Machine-learning estimates for materials that may not exist (not calculations)

compound; symmetry; functional; modulus of rigidity (G) [GPa]
Zn8H4Br6; C2/c; ML-r²SCAN+rVV10; 7.6
HfAlC; P4/nmm; ML-DFT (r2SCAN); 123
CoNiPb2Au2; Pnma; ML-DFT (r2SCAN); 23.0
GeNb(PO4)3; R3c; ML-DFT (r2SCAN); 54
TiGe; P63/mmc; ML-DFT-PBEsol; 57
LuYGaTaO7; Imma; ML-DFT (r2SCAN); 107
Ni3PtB2; Pm; ML-DFT (r2SCAN); 76
BaSrAgGe; F-43m; ML-DFT (r2SCAN); 16.1
SrPt3Au2; P6/mmm; ML-DFT (r2SCAN); 59
HfCr2Al4; I4/mmm; ML-DFT (r2SCAN); 89
Ti8CrZn7Ga16; P4/mmm; ML-DFT (r2SCAN); 75
NiPt3Si; Pmma; ML-DFT (r2SCAN); 70